Within ML-DFT-r2SCAN, PrZr7Sc8Sb4As4 (I4mm) is found to have an absorption of a small sphere in water (400 to 700 nm) of 16.5 μm²/μm³.
Within ML-DFT-r2SCAN, Hf4TaC4 (I4/m) is found to have an absorption of a small sphere in water (400 to 700 nm) of 15.6 μm²/μm³.
Ca2MgI4P3 (P-4m2) was studied in ML-DFT-r2SCAN, where its absorption of a small sphere in water (400 to 700 nm) equals 4.62 μm²/μm³.
Within ML-DFT-r2SCAN, CaLaTa2Sn3Pd (Pmmn) is found to have an absorption of a small sphere in water (400 to 700 nm) of 14.5 μm²/μm³.